Estimated by a model fitted to DFT

formula; functional; remark; work of separation [J/m²]
Al(111) [Fm-3m]/AcH2(110) [Fm-3m] stack; ML-estimated r²SCAN+rVV10; -; 1.13
BaO(100) [Fm-3m]/LaCuO2(01-12) [R-3m] stack; ML-estimated r²SCAN+rVV10; -; 0.87
YNi2(111) [Fd-3m]/SrMg2As2(10-11) [P-3m1] stack; ML-estimated r²SCAN+rVV10; this method failed a lab check: work of separation; 1.83
NbPd3(112) [I4/mmm]/Ga2O3(01-12) [R-3c] stack; ML-estimated r²SCAN+rVV10; this method failed a lab check: work of separation; 2.47
InGaP2(001) [P-4m2] [zincblende (100)]/Cu2ZnSnS4(100) [I-4] stack; ML-estimated r²SCAN+rVV10; -; 1.26
Nb2Se3(10-1) [P2_1/m]/MoTe2(001) [P2_1/m] stack; ML-estimated r²SCAN+rVV10; -; 0.35
RuB2(100) [Pmmn]/CaMg2Sb2(0001) [P-3m1] stack; ML-estimated r²SCAN+rVV10; this method failed a lab check: work of separation; 1.7
CeO2(110) [Fm-3m]/Pb2O3(100) [P2_1/c] stack; ML-estimated r²SCAN+rVV10; -; 1.56
I41/amd Sn(100) on Fm-3m LiBr(100); ML-estimated r²SCAN+rVV10; this method failed a lab check: work of separation; 0.29
NaBr(100) [Fm-3m]/SrBi2O4(100) [C2/m] stack; ML-estimated r²SCAN+rVV10; -; 0.28
YMg(110) [Pm-3m]/Ta(100) [Im-3m] stack; ML-estimated r²SCAN+rVV10; -; 2.7
ScN(100) [Fm-3m]/RbDyO2(0001) [R-3m] stack; ML-estimated r²SCAN+rVV10; -; 0.27
P42/mnm MoO2(100) on P2/c InNbO4(110); ML-estimated r²SCAN+rVV10; this method failed a lab check: work of separation; 1.18
TiRu(100) [Pm-3m]/Pt2Si(112) [I4/mmm] stack; ML-estimated r²SCAN+rVV10; -; 4.08
AuZn(111) [Pm-3m]/ZrH2(101) [I4/mmm] stack; ML-estimated r²SCAN+rVV10; -; 2.05
ZrGe2(001) [Cmcm]/MgAg(110) [Pm-3m] stack; ML-estimated r²SCAN+rVV10; -; 1.74
interface between V(110) and TaN(10−11) (ε-TaN structure); ML-estimated r²SCAN+rVV10; this method has passed no lab check, and failed one on pairs that react; 4.63
NaHF2(01-12) [R-3m]/MoS2(0001) [P6_3/mmc] stack; ML-estimated r²SCAN+rVV10; -; 0.2
PdGe(101) [Pnma]/PdSi(111) [Pnma] stack; ML-estimated r²SCAN+rVV10; -; 2.32
Zr3Al3C5(0001) [P6_3/mmc]/SrAgP(10-12) [P6_3/mmc] stack; ML-estimated r²SCAN+rVV10; this method failed a lab check: work of separation; 1.59
SrHg(110) [Pm-3m]/TaN(100) [Fm-3m] stack; ML-estimated r²SCAN+rVV10; -; 1.29
Pd7Se2(10-1) [P2_1/c]/Y3TaO7(010) [C222_1] stack; ML-estimated r²SCAN+rVV10; this method failed a lab check: work of separation; 1.09
Y2C(0001) [R-3m]/CuBSe2(110) [I-42d] stack; ML-estimated r²SCAN+rVV10; this method failed a lab check: work of separation; 1.9
LaRh(010) [Cmcm]/TiB2(0001) [P6/mmm] stack; ML-estimated r²SCAN+rVV10; -; 3.16